At the ML-r2SCAN level, monoclinic As2GeSe4 in C2/m, No. 12 shows a r²SCAN bandgap excluding SOC of 0.5 eV. At the ML-r2SCAN level, monoclinic PbAuO2 in C2/m, No. 12 shows a r²SCAN bandgap excluding SOC of 0.8 eV. According to ML-r2SCAN, Zn3O2At2 in C2/m has a r²SCAN bandgap excluding SOC of 0.9 eV. According to ML-r2SCAN, tetragonal Li4Os2OCl10 in I4/mmm, No. 139 has a r²SCAN bandgap excluding SOC of 0.6 eV.